Within ML-r2SCAN+rVV10, Ba2Sr2As7P7F2 (space group Cc) is found to have a mean electron effective mass of 0.95 m_e.
Within ML-r²SCAN, a largely disordered Tc3Zr gate on a-HfO2, interfacial oxygen 7 nm⁻² (remark: a learned potential made the glass) is found to have a unrelaxed work of separation of 3.75 J/m².